Neural-network predictions for possibly hypothetical materials (not calculations):

ML-HSE06+SOC run on In0.625Al0.375As0.6875Sb0.3125/InAs on Zn0.0625Cd0.9375Te(110) (remark: this method failed a lab check) finished: hole barrier from the first layer into the second = 0.1 eV
ML-HSE06+SOC run on InP/Ga0.1875In0.8125P heterojunction on InAs(110) (remark: this method failed a lab check) finished: hole barrier from the first layer into the second = -0.1 eV
ML-HSE06+SOC run on In0.5Al0.125Ga0.375As/Al0.0625In0.9375As heterojunction on In0.625Al0.375As(001) (remark: this method failed a lab check) finished: hole barrier from the first layer into the second = -0.1 eV
ML-HSE06+SOC run on In0.375Al0.4375Ga0.1875As0.5625Sb0.4375/AlSb heterojunction on GaSb(001) (remark: this method failed a lab check) finished: hole barrier from the first layer into the second = 0.0 eV
ML-HSE06+SOC run on In0.8125Ga0.1875As0.5625P0.4375/AlP on In0.0625Ga0.9375As(001) (remark: this method failed a lab check) finished: hole barrier from the first layer into the second = 0.9 eV
ML-HSE06+SOC run on MgS/GaP0.5As0.5 heterojunction on Ge(110) (remark: this method failed a lab check) finished: hole barrier from the first layer into the second = -2.4 eV
ML-HSE06+SOC run on In0.125Ga0.875As0.875Sb0.125/AlP0.4375As0.5625 heterojunction on GaAs(001) (remark: this method failed a lab check) finished: hole barrier from the first layer into the second = 1.0 eV
ML-HSE06+SOC run on Ga0.25In0.75As/Ga0.875In0.125As heterojunction on GaAs(110) (remark: this method failed a lab check) finished: hole barrier from the first layer into the second = 0.3 eV
ML-HSE06+SOC run on Ga0.8125Al0.1875As/Si heterojunction on GaAs(110) (remark: this method failed a lab check) finished: hole barrier from the first layer into the second = 0.0 eV
ML-HSE06+SOC run on Ga0.0625In0.9375As/Ga0.625Al0.375As heterojunction on AlAs0.5625P0.4375(001) (remark: this method failed a lab check) finished: hole barrier from the first layer into the second = 0.5 eV
ML-HSE06+SOC run on GaSb0.8125As0.1875/CdSe heterojunction on ZnTe(001) (remark: this method failed a lab check) finished: hole barrier from the first layer into the second = 1.4 eV
ML-HSE06+SOC run on Ga0.3125In0.6875As/Al0.8125In0.1875Sb heterojunction on InAs(110) (remark: this method failed a lab check) finished: hole barrier from the first layer into the second = -0.3 eV
ML-HSE06+SOC run on Ga0.4375In0.5625As/Al0.6875In0.3125As heterojunction on InP(001) (remark: this method failed a lab check) finished: hole barrier from the first layer into the second = 0.3 eV
ML-HSE06+SOC run on Cd0.375Hg0.625Se/AlSb0.625As0.375 heterojunction on GaAs(001) (remark: this method failed a lab check) finished: hole barrier from the first layer into the second = -0.5 eV
ML-HSE06+SOC run on In0.125Al0.625Ga0.25N/GaN heterojunction on Al0.75Ga0.25N(0001) (remark: this method failed a lab check) finished: hole barrier from the first layer into the second = -0.3 eV
ML-HSE06+SOC run on Al0.5Ga0.5As0.625Sb0.375/AlAs heterojunction on InAs(110) (remark: this method failed a lab check) finished: hole barrier from the first layer into the second = 0.5 eV
ML-HSE06+SOC run on Ga0.25Al0.75As/In0.3125Al0.25Ga0.4375As heterojunction on Al0.5Ga0.5As(001) (remark: this method failed a lab check) finished: hole barrier from the first layer into the second = -0.4 eV
ML-HSE06+SOC run on In0.0625Al0.1875Ga0.75N/Al0.9375In0.0625N heterojunction on AlN(0001) (remark: this method failed a lab check) finished: hole barrier from the first layer into the second = 0.7 eV
ML-HSE06+SOC run on Ga0.625Al0.375As/GaP heterojunction on GaAs0.8125P0.1875(110) (remark: this method failed a lab check) finished: hole barrier from the first layer into the second = 0.2 eV
ML-HSE06+SOC run on Ga0.8125In0.1875P/Ga0.25Al0.75As heterojunction on GaAs(001) (remark: this method failed a lab check) finished: hole barrier from the first layer into the second = 0.1 eV
ML-HSE06+SOC run on Al0.125Ga0.875As0.375P0.625/GaP0.25As0.75 heterojunction on GaAs(001) (remark: this method failed a lab check) finished: hole barrier from the first layer into the second = -0.2 eV
ML-HSE06+SOC run on Ge0.8125Si0.1875/Ge0.90625Si0.09375 heterojunction on Ge(001) (remark: this method failed a lab check) finished: hole barrier from the first layer into the second = -0.1 eV
ML-HSE06+SOC run on Ge0.9375Si0.0625/CdS heterojunction on Si0.5Ge0.5(001) (remark: this method failed a lab check) finished: hole barrier from the first layer into the second = 1.8 eV
ML-HSE06+SOC run on In0.875Ga0.125As/Al0.4375Ga0.5625As on In0.125Al0.875As(001) (remark: this method failed a lab check) finished: hole barrier from the first layer into the second = 0.4 eV